Surrogate-model predictions

Compound, Space group, Case, Method, Remark, Result
quartz (SiO2), P3221, S_O-N_i pair, ML-estimated HSE06, -, defect-pair binding energy for S_O(0) + N_i(+1) → S_O–N_i(+1) 1.45 eV
zinc-blende GaP, -, Be_Ga substitutional defect with one K atom in an interstitial position as its nearest neighbour, ML-predicted HSE06, -, neutral-state association energy 2.76 eV
zinc-blende GaAs, -, Ti_Ga-Be_i complex, ML-predicted HSE06, -, binding energy for Ti_Ga(0) + Be_i(+2) → Ti_Ga–Be_i(+2) 0.23 eV
4H-SiC, -, "complex of Zn at a C site and an extra, interstitial F atom", ML-estimated HSE06, shallow levels aren't counted, thermodynamic -2/-3 level above the valence band 2.55 eV
monoclinic HfO2, -, first-neighbour pair formed by Ca at a site normally held by Hf and an extra Na atom between lattice sites, estimated HSE06, shallow levels aren't counted, thermodynamic charge transition level (+1/-1) from the valence band 0.96 eV
hafnon (HfSiO4), -, C on Hf's site next to Sc on Hf's site, surrogate HSE06, -, pair binding energy (C_Hf(-4) + Sc_Hf(-1) → C_Hf–Sc_Hf(-5)) -0.98 eV
GaN, -, "Bi in interstitial configuration in the +1 charge state, wurtzite", ML-estimated r2SCAN, -, migration energy 1.46 eV
diamond, -, diffusing Si interstitials with charge +2, surrogate r2SCAN, -, energy barrier for diffusion (excluding formation) 2.17 eV
monoclinic ZrO2, -, substitutional Al on the Zr site in the first coordination shell of the O_i defect, ML-estimated HSE06, -, defect-pair binding energy for Al_Zr(-1) + O_i(0) → Al_Zr–O_i(-1) 0.55 eV
β-Ga2O3, C2/m, "Hf on Ga's site next to interstitial vanadium (V, which isn't a vacancy)", ML-estimated HSE06, -, pairing energy for Fermi level at the host's own trapped hole's level (isolated defects minus complex) -1.17 eV
bulk hexagonal BN, -, Ti_B-Y_B complex, ML-estimated HSE06, -, fixed-charge binding energy (q = -1) 0.97 eV
Y3Al5O12, Ia-3d, "0 state of C in interstitial configuration, garnet", ML-r2SCAN, -, migration barrier 1.32 eV
SnO2, -, "+4 state of the Ge interstitial, rutile", ML-estimated r2SCAN, -, kinetic barrier to long-range diffusion 0.44 eV
diamond-cubic Ge, Fd-3m, strontium atom occupying a germanium site beside nitrogen substituting for germanium, surrogate HSE06, shallow levels aren't counted, location of ε(+1/0) above the valence band edge 0.09 eV
β-Si3N4, -, In atom occupying a Si site beside Ge substituting for Si, ML-estimated HSE06, -, binding energy (positive if they attract) (Ge_Si(-2) + In_Si(-1) → Ge_Si–In_Si(-3)) -0.72 eV
diamond cubic Si, Fd-3m, pair made of a substitutional S impurity and a substitutional vanadium impurity, estimated HSE06 hybrid DFT, -, binding energy (positive if they attract) (S_Si(0) + vanadium_Si(0) → S_Si–vanadium_Si(0)) 1.57 eV
HfZrO4, Pc, "first-neighbour pair formed by the N interstitial and Zr at a site normally held by Hf, an ordered alloy", ML-HSE06, -, binding energy (positive if they attract) (Zr_Hf(0) + N_i(+1) → Zr_Hf–N_i(+1)) 0.18 eV
wurtzite AlN, -, substitutional Mn on the Al sublattice next to a missing N atom, surrogate HSE06, -, binding energy of the complex formed via Mn_Al(-1) + v_N(0) → Mn_Al–v_N(-1) 1.42 eV
Al2O3, R-3c, "interstitial Cd atoms carrying total charge +2, corundum", surrogate r2SCAN, -, migration barrier 2.16 eV
InGaZnO4, P2/m, "potassium in place of one zinc atom next to a tellurium atom occupying an oxygen site, an ordered alloy", surrogate HSE06, shallow levels aren't counted, "+4/+3 level, VBM-referenced 0.36 eV"
AlAs, -, "Mo in interstitial configuration in charge state +1, zinc-blende", surrogate HSE06, -, activation energy for migration 1.33 eV
cubic Y2O3, Ia-3, C_O-Hf_Y complex, ML-HSE06, shallow levels aren't counted, position of the +1/0 level above the VBM 3.02 eV
zinc-blende InP, -, nearest-neighbour pair of the P_In substitutional defect and W on the In sublattice, ML-HSE06, -, binding energy (positive if they attract) (between neutral defects) 0.64 eV
In2O3, Ia-3, "Mn migration by the interstitial mechanism, bixbyite, charge +1", surrogate r2SCAN, -, diffusion barrier 0.65 eV
wurtzite BeO, P63mc, empty O lattice site and Cl at an interstitial site side by side, ML-HSE06, shallow levels aren't counted, transition level for +1/0 relative to the VBM 5.94 eV
quartz-type GeO2, -, interstitial K next to interstitial N, ML-predicted HSE06, shallow levels aren't counted, 0/-1 charge-state transition energy above the VBM 4.24 eV
rutile TiO2, -, substitutional Li on the Ti sublattice paired with Sc at a Ti site, ML-estimated HSE06, -, binding energy (positive if they attract) (Li_Ti(-1) + Sc_Ti(-1) → Li_Ti–Sc_Ti(-2)) 0.05 eV
CdTe, F-43m, "interstitial W atom in the +3 charge state, zinc-blende", surrogate r2SCAN, -, activation energy for migration 1.25 eV
hexagonal La2O3, P-3m1, P in place of one La atom paired with S substituting for O, estimated HSE06, shallow levels aren't counted, +4/+2 charge-state transition energy above the VBM 1.82 eV